Machine-learning estimates, not calculations

{"compound": "P63/mmc Ho(0001) covered by Pm-3m ZrRh3(111)", "method": "ML-r2SCAN+rVV10", "interface separation energy [J m⁻²]": 3.98}
{"compound": "P2/c YTaO4(001) covered by I4/mcm Mo5Ge3(101)", "method": "ML-r2SCAN+rVV10", "remark": "this method failed a lab check: work of separation", "interface separation energy [J m⁻²]": 1.66}
{"compound": "P-3m1 CaCd2P2(10-11) covered by I4/mcm CoSn2(110)", "method": "ML-r2SCAN+rVV10", "remark": "this method failed a lab check: work of separation", "interface separation energy [J m⁻²]": 0.88}
{"compound": "I-4 BAsO4(100) covered by C2/m NbAs2(10-1)", "method": "ML-r2SCAN+rVV10", "remark": "this method failed a lab check: work of separation", "interface separation energy [J m⁻²]": 0.39}
{"compound": "Cmcm CaTi2O4(021) covered by P42/mnm IrO2(101)", "method": "ML-r2SCAN+rVV10", "interface separation energy [J m⁻²]": 4.29}
{"compound": "Fd-3m MgCu2(100) covered by R-3m LiPb(01-12)", "method": "ML-r2SCAN+rVV10", "interface separation energy [J m⁻²]": 1.65}
{"compound": "Pm-3m CuAu3(111) on Pnma LaGaO3(110)", "method": "ML-r2SCAN+rVV10", "remark": "this method failed a lab check: work of separation", "interface separation energy [J m⁻²]": 0.77}
{"compound": "Pnma PtGe(011) covered by Fm-3m La(100)", "method": "ML-r2SCAN+rVV10", "interface separation energy [J m⁻²]": 2.96}
{"compound": "I4/mmm NbPd3(112) on Fddd Ag2SO4(001)", "method": "ML-r2SCAN+rVV10", "remark": "this method failed a lab check: work of separation", "interface separation energy [J m⁻²]": 1.89}
{"compound": "C2/m Ni3Sn4(100) covered by I4/mcm Co2B(110)", "method": "ML-r2SCAN+rVV10", "interface separation energy [J m⁻²]": 3.95}
{"compound": "P63/mmc Ti2GaC(10-10) covered by Pmn21 WTe2(001)", "method": "ML-r2SCAN+rVV10", "interface separation energy [J m⁻²]": 0.79}
{"compound": "I4/m Zr5Te4(110) on P-3m1 Er2O2Se(0001)", "method": "ML-r2SCAN+rVV10", "remark": "this method failed a lab check: work of separation", "interface separation energy [J m⁻²]": 1.01}